Estimated by a model fitted to DFT

ferroelectric orthorhombic hafnium oxide, Ti–W defect pair (TiHf–WHf) by surrogate HSE06 hybrid DFT (remark: shallow levels aren't counted) → transition level above valence band (-2/-4) 5.24 eV